Predictions of a model fitted to DFT:

SrCaMg2F8 (I-4)
functional: ML-DFT-r2SCAN
predicted hydrostatic deformation potential of the gap (dE_g/dlnV): -5.19 eV

C14H16N6O4 (P21)
functional: ML-r2SCAN+rVV10
predicted hydrostatic deformation potential of the gap (dE_g/dlnV): 1.07 eV

Ra3Nb2O8 (R-3m)
functional: ML-DFT-r2SCAN
predicted hydrostatic deformation potential of the gap (dE_g/dlnV): -4.41 eV

Cd2MnS3 (Cm)
functional: ML-r2SCAN+rVV10
predicted hydrostatic deformation potential of the gap (dE_g/dlnV): -1.90 eV

SrAg(CO3)2 (C2/c)
functional: ML-DFT-r2SCAN
predicted hydrostatic deformation potential of the gap (dE_g/dlnV): -0.32 eV

KDyO2 (R-3m)
functional: ML-r2SCAN+rVV10
remark: 4f levels left out
predicted hydrostatic deformation potential of the gap (dE_g/dlnV): -0.27 eV

TlMgF5 (Immm)
functional: ML-DFT-r2SCAN
predicted hydrostatic deformation potential of the gap (dE_g/dlnV): -3.58 eV

BaRa3Pt6O16 (C2/m)
functional: ML-DFT-r2SCAN
predicted hydrostatic deformation potential of the gap (dE_g/dlnV): -1.12 eV

TaCrO4 (Cmm2)
functional: ML-r2SCAN+U
predicted hydrostatic deformation potential of the gap (dE_g/dlnV): 2.54 eV

Sb2TeSe2 (R3m)
functional: ML-r2SCAN+rVV10
predicted hydrostatic deformation potential of the gap (dE_g/dlnV): 3.39 eV

Y2Pt2S7 (Fd-3m)
functional: ML-DFT-r2SCAN
predicted hydrostatic deformation potential of the gap (dE_g/dlnV): -0.33 eV

LaHSeO4 (Pc)
functional: ML-DFT-r2SCAN
predicted hydrostatic deformation potential of the gap (dE_g/dlnV): -0.21 eV

PtSi4P4 (P1)
functional: ML-DFT-r2SCAN
predicted hydrostatic deformation potential of the gap (dE_g/dlnV): -0.02 eV

Sr4CoTaO8 (Cmmm)
functional: ML-r2SCAN+U
predicted hydrostatic deformation potential of the gap (dE_g/dlnV): -2.38 eV

NaLiCdBr4 (Imma)
functional: ML-r2SCAN+rVV10
predicted hydrostatic deformation potential of the gap (dE_g/dlnV): -0.98 eV

KSb(PO4)2 (R-3)
functional: ML-DFT-r2SCAN
predicted hydrostatic deformation potential of the gap (dE_g/dlnV): -0.81 eV